Neural-network predictions for possibly hypothetical materials (not simulated directly)

Within ML-r2SCAN, TiCrSi4 [F222] is found to have an imaginary dielectric function ε2 (interband only) at 2 eV of 20.6.
Within ML-r2SCAN+rVV10, Sc6C3Br4Cl2 [P21] is found to have an electron density-of-states effective mass of 1.98 m_0.
Within ML-r2SCAN+rVV10, Nd4ZnTe3 [Pm-3m] is found to have a mean sound speed of 2.40 km/s.
Ga8AgSi2 [Immm] was studied in ML-r2SCAN, where its imaginary dielectric function ε2 (interband only) at 2 eV equals 32.0.